Surrogate-model predictions

ordered Hf0.5Zr0.5O2 (space group Pc), zinc-iron pair (Zn_{Zr}–Fe_{i}), ordered alloy
functional: ML-estimated hybrid DFT (HSE06)
binding energy (positive if they attract) (Fermi level at the host's own trapped hole's level): 1.07 eV

β-Ga2O3, selenium-oxygen pair (Se_{O}–O_{i})
functional: ML-hybrid DFT (HSE06)
binding energy (positive if they attract) (Se_O(+3) + O_i(+1) → Se_O–O_i(+4)): 1.31 eV

α-quartz O2Si, germanium-silicon pair (Ge_{Si}–Si_{i})
functional: surrogate hybrid DFT (HSE06)
binding energy (positive if they attract) (Ge_Si(0) + Si_i(+2) → Ge_Si–Si_i(+2)): 0.43 eV

wurtzite GaN (space group P63mc), Ba on Ga's site next to interstitial Be
functional: ML-hybrid DFT (HSE06)
binding energy (positive if they attract) (between neutral defects): 3.83 eV

m-HfO2, lutetium-iron pair (Lu_{Hf}–Fe_{i})
functional: ML-predicted hybrid DFT (HSE06)
binding energy (positive if they attract) (Lu_Hf(-1) + Fe_i(+4) → Lu_Hf–Fe_i(+3)): 1.22 eV

rocksalt MgO, sodium-fluorine pair (Na_{Mg}–F_{i})
functional: ML-estimated hybrid DFT (HSE06)
binding energy (positive if they attract) (between neutral defects): 1.49 eV

rutile SnO2 (space group P42/mnm), Mg on Sn's site next to interstitial H
functional: ML-predicted hybrid DFT (HSE06)
binding energy (positive if they attract) (between neutral defects): 2.97 eV

zincblende Si0.5Ge0.5 (space group F-43m), cadmium-gallium pair (Cd_{Si}–Ga_{Si}), ordered alloy
functional: ML-hybrid DFT (HSE06)
binding energy (positive if they attract) (Cd_Si(0) + Ga_Si(-1) → Cd_Si–Ga_Si(-1)): 0.05 eV

zincblende GaP, hafnium-oxygen pair (Hf_{Ga}–O_{P})
functional: surrogate hybrid DFT (HSE06)
binding energy (positive if they attract) (Hf_Ga(+1) + O_P(-1) → Hf_Ga–O_P(0)): 1.28 eV

α-quartz GeO2 (space group P3121), titanium-zirconium pair (Ti_{Ge}–Zr_{Ge})
functional: surrogate hybrid DFT (HSE06)
binding energy (positive if they attract) (Fermi level at the conduction band's bottom): 0.05 eV

Si-I, complex of sodium in an interstitial position and vanadium in an interstitial position
functional: ML-hybrid DFT (HSE06)
binding energy (positive if they attract) (Na_i(+1) + vanadium_i(+1) → Na_i–vanadium_i(+2)): -0.06 eV

theta-Al2O3 (space group C2/m), sodium-strontium pair (Na_{Al}–Sr_{Al})
functional: ML-hybrid DFT (HSE06)
binding energy (positive if they attract) (Na_Al(+1) + Sr_Al(+1) → Na_Al–Sr_Al(+2)): 1.17 eV